Estimated by a model fitted to DFT

crystal	symmetry	system	method	remark	result
GeO2	P42/mnm	Cr migration by the interstitial mechanism, rutile, charge +3	surrogate hybrid DFT (HSE06)	-	migration barrier 1.32 eV
wurtzite ZnO	P63mc	Ca on Zn's site next to interstitial N	surrogate hybrid DFT (HSE06)	shallow levels aren't counted	(+1/+2) charge transition level below the CBM 2.08 eV
4H-SiC	P63mc	Al on C's site next to Sb on Si's site	ML-predicted hybrid DFT (HSE06)	-	E_b for Al_C⁺¹ + Sb_Si⁺¹ → (Al_C–Sb_Si)⁺² (positive means attraction) 0.04 eV
monoclinic HfO2	-	interstitial Mn neighboring a Ca dopant on a Hf site (Mn_i–Ca_Hf)	ML-predicted hybrid DFT (HSE06)	-	E_b for Ca_Hf⁻² + Mn_i⁺² → (Ca_Hf–Mn_i)⁰ (positive means attraction) 1.51 eV
wurtzite AlN	-	Mo interstitial migration, charge state +1	ML-predicted DFT (r2SCAN)	-	migration barrier 2.07 eV
zincblende AlAs	-	Re dopant on an Al site neighboring a C dopant on an As site (ReAl–CAs)	ML-predicted hybrid DFT (HSE06)	-	E_b for Fermi level in the middle of the gap (positive means attraction) 0.5 eV
wurtzite GaN	P6_3mc	interstitial C neighboring a P dopant on a N site (C_i–P_N)	ML-estimated hybrid DFT (HSE06)	shallow levels aren't counted	(+1/+2) charge transition level above the VBM 1.61 eV
diamond cubic Si	Fd-3m	C on Si's site next to P on Si's site	ML-predicted hybrid DFT (HSE06)	shallow levels aren't counted	(−1/0) charge transition level below the CBM 0.25 eV